Estimates, from a fitted model

For each compound: ML-estimated E_g [electronvolts]; ML-estimated bulk modulus [GPa]; ML-estimated thermal conductivity [W/(m K)]
ORe3Se4: 1.0 56 2.57
Ir2Pr2Se7: 0.77 90 1.93
Pa-3 Mn4P2Br3: 2.3 32 1.73
Mn2Sb2S3O2: 1.8 41 1.78
Ba3GaLaTe6: 1.2 31 0.494
AsAu2F15S3: 3.4 12 0.70
TiSi3Os3Se8: 0.8 56 2.14
BiF3O3Sr3: 3.6 72 1.38
Li2S3Zr: 2.6 46 1.91
CdTe0.98O0.02: 1.4 42 2.97
Ba1.8Sr0.2YTaO6: 4.6 150 2.96
Er2Hg0.25Cd0.75Te4: 1.0 44 0.93
O0.06Cs1.94ZrCl6 (Fm-3m, no. 225): 4.6 12 0.65
Rb0.5Na0.5Bi3Se5: 0.54 34 0.50
Gd0.78Nd0.22VO4: 3.6 120 6.3
H6HgTl4: 2.0 19 3.43